These calculated values have been blurred a little, so none is exact.

With approximate r2SCAN, the conduction band offset of Si0.5Ge0.5 with respect to Ge for the interface of Si0.5Ge0.5 on Ge(001) (remark: the alloy is an ordered stand-in) is -0.21 eV.
For the GaP-on-Si(001) heterojunction, we find the approximate r2SCAN conduction band offset of GaP with respect to Si to be about 0.43 eV.
System: the interface between In0.25Ga0.75N and the GaN(0001) substrate; functional: approximate HSE06; conduction band offset of In0.25Ga0.75N with respect to GaN: about -0.47 eV.
The approximate HSE06 data give the conduction band offset of In0.5Ga0.5P with respect to GaAs for the interface between In0.5Ga0.5P and the GaAs(001) substrate as 0.11 eV.
Turning to the interface between In0.5Ga0.5As and the InP(001) substrate, the approximate r2SCAN conduction band offset of In0.5Ga0.5As with respect to InP amounts to about -0.25 eV.
For the interface between In0.25Ga0.75N and the GaN(0001) substrate, the approximate r2SCAN conduction band offset of In0.25Ga0.75N with respect to GaN is about -0.63 eV.
Turning to the interface between In0.25Ga0.75As and the GaAs(001) substrate, the approximate r2SCAN conduction band offset of In0.25Ga0.75As with respect to GaAs amounts to about -0.27 eV.
Approximate r2SCAN puts the conduction band offset of Si0.5Ge0.5 with respect to Si for the Si0.5Ge0.5-on-Si(110) heterojunction (remark: the alloy is an ordered stand-in) at -0.10 eV.
For the Ge/Si(110) interface, the conduction band offset of Ge with respect to Si expected from approximate r2SCAN is about 0.05 eV.
Approximate r2SCAN predicts the conduction band offset of GaP with respect to Si for the GaP-on-Si(001) heterojunction to be 0.42 eV.
System: the interface of InAs on GaSb(001); functional: approximate r2SCAN; conduction band offset of InAs with respect to GaSb: -0.73 eV.
Our approximate r2SCAN estimate of the conduction band offset of In0.5Al0.5As with respect to In0.5Ga0.5As for the interface between In0.5Al0.5As and the In0.5Ga0.5As(001) substrate is 0.6 eV.
Applied to the interface of Al0.5Ga0.5As on GaAs(001), approximate r2SCAN gives the conduction band offset of Al0.5Ga0.5As with respect to GaAs as about 0.5 eV.
